Output of a DFT surrogate for materials that may not exist (not calculations).

ML-r2SCAN run on BaMg2O3 in Immm, orthorhombic finished: electronic permittivity by r2SCAN = 3.5
ML-r2SCAN run on TaAl3Ge3O13 in Pmmn, orthorhombic finished: electronic permittivity by r2SCAN = 3.7
ML-HSE06 run on Na2MoF6 in P-31m finished: electronic permittivity = 2.1
ML-r2SCAN run on LiZnScF6 in P321, trigonal finished: electronic permittivity by r2SCAN = 2.3
ML-r2SCAN0 run on Rb2BaO2 in R-3m, rhombohedral finished: electronic permittivity = 3.1
ML-r2SCAN+rVV10 and HSE06 run on C20H22N2NiO10S2 in P-1 finished: electronic permittivity = 3.0
ML-r2SCAN run on Bi2C3O9 in P63/m finished: electronic permittivity = 3.6
ML-HSE06 run on NaCa3SbO6 in R-3c, rhombohedral finished: electronic permittivity = 3.3
ML-r2SCAN run on CaBeS2 in Pmn21, orthorhombic finished: electronic permittivity = 4.9
ML-r2SCAN run on Al4InN5 in P-1 finished: electronic permittivity by r2SCAN = 4.6
ML-HSE06 run on KH3P2O6 in P21/c, monoclinic finished: electronic permittivity = 2.2
ML-r2SCAN run on TlLa2AlTa2O10 in C2/c, monoclinic finished: electronic permittivity = 4.4